Surrogate-model predictions

Compound & Functional & Remark & Result \\
\hline
orthorhombic Rb2P3(111)/cubic ZnGa2O4(100) interface & ML-estimated r²SCAN+rVV10 & - & work of separation per unit area 1.06 J m-2 \\
tetragonal W2B(001)/cubic CoSi2(110) interface & ML-estimated r²SCAN+rVV10 & - & work of separation per unit area 5.09 J m-2 \\
C49 ZrSi2(010)/tetragonal NbP(001) interface & ML-estimated r²SCAN+rVV10 & - & work of separation per unit area 4.53 J m-2 \\
cubic PdCu3(110)/orthorhombic Sr2SnS4(010) interface & ML-estimated r²SCAN+rVV10 & this method failed a lab check: work of separation & work of separation per unit area 1.33 J m-2 \\
R3m GeTe(11-20) on Cmcm CaPtO3(110) & ML-estimated r²SCAN+rVV10 & - & work of separation per unit area 1.72 J m-2 \\
orthorhombic V2B3(010)/tetragonal ZrH2(101) interface & ML-estimated r²SCAN+rVV10 & - & work of separation per unit area 3.57 J m-2 \\
orthorhombic Pd3Te2(010)/tetragonal Zn3P2(001) interface & ML-estimated r²SCAN+rVV10 & this method failed a lab check: work of separation & work of separation per unit area 1.51 J m-2 \\
cubic NiAl(111)/cubic Co2MnSi(111) interface & ML-estimated r²SCAN+rVV10 & - & work of separation per unit area 5.59 J m-2 \\
Mo(110)/SiC(110) (zinc blende structure) interface & ML-estimated r²SCAN+rVV10 & this method failed its lab check & interface separation energy 4.04 J m-2 \\
trigonal SrMg2Bi2(10-11)/monoclinic Ag2SiS3(001) interface & ML-estimated r²SCAN+rVV10 & - & work of separation per unit area 0.64 J m-2 \\
P63/mmc Ho(10-10) on I4/mmm HfH2(112) & ML-estimated r²SCAN+rVV10 & - & work of separation per unit area 2.67 J m-2 \\
Fm-3m Cu(110) on Pm-3m TiIr3(100) & ML-estimated r²SCAN+rVV10 & - & work of separation per unit area 3.94 J m-2 \\
orthorhombic ZrPtGe(100)/TiSi2(010) [Fddd] interface & ML-estimated r²SCAN+rVV10 & - & work of separation per unit area 3.27 J m-2 \\
R-3m Bi3Se4(0001) on Pnma Ni2Si(101) & ML-estimated r²SCAN+rVV10 & - & work of separation per unit area 1.63 J m-2 \\
trigonal GeO2(10-11)/cubic Rb2PbCl6(110) interface & ML-estimated r²SCAN+rVV10 & - & work of separation per unit area 0.32 J m-2 \\
I4/mmm WSi2(110) on F-43m CdTe(111)A & ML-estimated r²SCAN+rVV10 & this method failed a lab check: work of separation & work of separation per unit area 1.27 J m-2 \\
tetragonal ZnGa2Se4(100)/tetragonal Cu2HgGeS4(001) interface & ML-estimated r²SCAN+rVV10 & - & work of separation per unit area 0.27 J m-2 \\
C2/m CuAl(11-2) on Fddd InOF(101) & ML-estimated r²SCAN+rVV10 & this method failed a lab check: work of separation & work of separation per unit area 1.7 J m-2 \\
hexagonal Be(0001)/bcc K(110) interface & ML-estimated r²SCAN+rVV10 & - & work of separation per unit area 1.16 J m-2 \\
Fd-3m LuRh2(110) on F-43m GaSb(110) & ML-estimated r²SCAN+rVV10 & this method failed a lab check: work of separation & work of separation per unit area 2.63 J m-2 \\
P6/mmm BaAg5(0001) on P63/mmc Ti2AlN(0001) & ML-estimated r²SCAN+rVV10 & - & work of separation per unit area 3.17 J m-2 \\
cubic Cs2PbCl6(111)/cubic Rb2PbCl6(111) interface & ML-estimated r²SCAN+rVV10 & - & work of separation per unit area 0.28 J m-2 \\
fcc Al(100)/fluorite-type NiSi2(111) interface & ML-estimated r²SCAN+rVV10 & - & work of separation per unit area 1.72 J m-2 \\
Pm-3m FeRh(100) on I4/mcm Mo2B(001) & ML-estimated r²SCAN+rVV10 & - & work of separation per unit area 4.54 J m-2 \\
orthorhombic IrGe(011)/cubic LaN(100) interface & ML-estimated r²SCAN+rVV10 & this method failed a lab check: work of separation & work of separation per unit area 2.05 J m-2 \\
cubic InP(110)/cubic CsBr(110) interface & ML-estimated r²SCAN+rVV10 & - & work of separation per unit area 0.39 J m-2 \\
P4/mmm MnPd(101) on P63/mmc Tc(10-11) & ML-estimated r²SCAN+rVV10 & - & work of separation per unit area 4.04 J m-2 \\
fcc Al(111)/tetragonal LaCuOSe(101) interface & ML-estimated r²SCAN+rVV10 & this method failed a lab check: work of separation & work of separation per unit area 1.14 J m-2 \\
Fm-3m Al(111) on P-62m Pd2Si(0001) & ML-estimated r²SCAN+rVV10 & - & work of separation per unit area 2.76 J m-2 \\
tetragonal Ta2Ni(110)/CrB-type TaB(001) interface & ML-estimated r²SCAN+rVV10 & - & work of separation per unit area 5.8 J m-2 \\
Fm-3m Fe3Al(110) on C2/m Ga4GeO8(001) & ML-estimated r²SCAN+rVV10 & this method failed a lab check: work of separation & work of separation per unit area 2.69 J m-2 \\
Pbam Ru5Si3(010) on P63/mmc Tm(0001) & ML-estimated r²SCAN+rVV10 & - & work of separation per unit area 4.25 J m-2 \\